Q: What does ML-r²SCAN+rVV10 with HSE06 band edges give for monolayer MoSSe (S side down) on HfN(100) (remark: this method failed a lab check)?
A: The electron barrier is 0.36 eV.

Task: estimate the ML-r²SCAN+rVV10 with HSE06 band edges result for monolayer GeS on Rh(111) (remark: this method failed a lab check).
Answer: electron barrier 0.89 eV

Q: What does ML-r²SCAN+rVV10 with HSE06 band edges give for the PdBi$_2$/PtTe$_2$ monolayer junction (remark: this method failed a lab check)?
A: The electron barrier is 0.54 eV.

Q: What does ML-r²SCAN+rVV10 with HSE06 band edges give for monolayer GaSe on IrO2(110) (remark: this method failed a lab check)?
A: The electron barrier is 2.25 eV.

Q: What does ML-r²SCAN+rVV10 with HSE06 band edges give for the Ni (100)/WS$_2$ monolayer junction (remark: this method failed a lab check)?
A: The electron barrier is 0.86 eV.

Task: estimate the ML-r²SCAN+rVV10 with HSE06 band edges result for the CuZn (110)/GaSe monolayer junction (remark: this method failed a lab check).
Answer: electron barrier 0.97 eV

Task: estimate the ML-r²SCAN+rVV10 with HSE06 band edges result for the Re (0001)/antimonene monolayer junction (remark: this method failed a lab check).
Answer: electron barrier 0.76 eV

Task: estimate the ML-r²SCAN+rVV10 with HSE06 band edges result for the Zn (0001)/InSe monolayer junction (remark: this method failed a lab check).
Answer: electron barrier 0.21 eV